# Neural-network predictions for materials that may not exist

Calculations on the ZrSe2(0001)/Cs2HgO2(110) heterojunction with ML-r2SCAN+rVV10 with HSE06 band edges yield a valence band lineup (film measured from the substrate) of 0.00 eV.

Calculations on the ZnSb(001)/CaMg2As2(0001) heterojunction, lattice match 2 with ML-r2SCAN+rVV10 with HSE06 band edges yield a valence band lineup (film measured from the substrate) of 0.30 eV.

With ML-r2SCAN+rVV10 with HSE06 band edges, we obtain for the AlN(10-10)/MoSe2(0001) heterojunction a valence band lineup (film measured from the substrate) of -1.27 eV.

Calculations on the Ag2GeS3(100)/AlP(110) heterojunction with ML-r2SCAN+rVV10 with HSE06 band edges yield a valence band lineup (film measured from the substrate) of -0.07 eV.

Calculations on the SnNb2O6(100)/Sr4As2O(001) heterojunction with ML-r2SCAN+rVV10 with HSE06 band edges yield a valence band lineup (film measured from the substrate) of -1.45 eV.

With ML-r2SCAN+rVV10 with HSE06 band edges, we obtain for the Al5C3N(0001)/BaMg2Bi2(10-11) heterojunction a valence band lineup (film measured from the substrate) of -1.79 eV.

With ML-r2SCAN+rVV10 with HSE06 band edges, we obtain for the BaSe(100)/Pb2ZrTiO6(110) [perovskite (100)] heterojunction a valence band lineup (film measured from the substrate) of 1.21 eV.

With ML-r2SCAN+rVV10 with HSE06 band edges, we obtain for the Ba3P4(110)/SrWO4(001) heterojunction a valence band lineup (film measured from the substrate) of 4.52 eV.

With ML-r2SCAN+rVV10 with HSE06 band edges, we obtain for P-6m2 GaSe(0001) on Fdd2 Sr3As4(010), fit 2 a valence band lineup (film measured from the substrate) of -1.13 eV.

Calculations on the Mg2Sn(111)/CaSb2O6(10-12) heterojunction with ML-r2SCAN+rVV10 with HSE06 band edges yield a valence band lineup (film measured from the substrate) of 4.62 eV.

Calculations on the TbN(100)/ZnO(11-20) heterojunction with ML-r2SCAN+rVV10 with HSE06 band edges (remark: 4f levels left out) yield a valence band lineup (film measured from the substrate) of 1.91 eV.

With ML-r2SCAN+rVV10 with HSE06 band edges, we obtain for the YNiSb(110)/KHoS2(10-14) heterojunction (remark: 4f levels left out) a valence band lineup (film measured from the substrate) of 2.35 eV.

With ML-r2SCAN+rVV10 with HSE06 band edges, we obtain for the AgI(111)B/rhombohedral Al2O3(0001) heterojunction a valence band lineup (film measured from the substrate) of 1.09 eV.

Calculations on the RbF(100)/cubic CdS(100) heterojunction with ML-r2SCAN+rVV10 with HSE06 band edges yield a valence band lineup (film measured from the substrate) of -2.95 eV.

With ML-r2SCAN+rVV10 with HSE06 band edges, we obtain for the MgI2(01-11)/Ta3N5(110) heterojunction a valence band lineup (film measured from the substrate) of 0.09 eV.

With ML-r2SCAN+rVV10 with HSE06 band edges, we obtain for the TlBiTe2(01-12)/BaMg2Sb2(0001) heterojunction a valence band lineup (film measured from the substrate) of -0.28 eV.

Calculations on the MgNb2O6(100)/Cu2ZnSnS4(100) heterojunction with ML-r2SCAN+rVV10 with HSE06 band edges yield a valence band lineup (film measured from the substrate) of -1.11 eV.

With ML-r2SCAN+rVV10 with HSE06 band edges, we obtain for Pnma LaGaO3(100) on R-3m RbLaO2(10-14) a valence band lineup (film measured from the substrate) of -1.17 eV.

Calculations on the WO3(001)/KHgF3(100) heterojunction with ML-r2SCAN+rVV10 with HSE06 band edges yield a valence band lineup (film measured from the substrate) of -1.07 eV.

With ML-r2SCAN+rVV10 with HSE06 band edges, we obtain for the GaP(110)/BaSe3(100) heterojunction a valence band lineup (film measured from the substrate) of 0.32 eV.

Calculations on the rhombohedral MoS2(0001)/Cu2CdGeS4(010) heterojunction with ML-r2SCAN+rVV10 with HSE06 band edges yield a valence band lineup (film measured from the substrate) of 0.21 eV.

With ML-r2SCAN+rVV10 with HSE06 band edges, we obtain for the AgAuF4(112)/WSe2(0001) heterojunction a valence band lineup (film measured from the substrate) of -1.89 eV.

Calculations on the LiZnP(110)/ScAlO3(110) heterojunction with ML-r2SCAN+rVV10 with HSE06 band edges yield a valence band lineup (film measured from the substrate) of 3.56 eV.

With ML-r2SCAN+rVV10 with HSE06 band edges, we obtain for the ZnTe(100)/Ag2ZnSiS4(010) heterojunction a valence band lineup (film measured from the substrate) of 1.34 eV.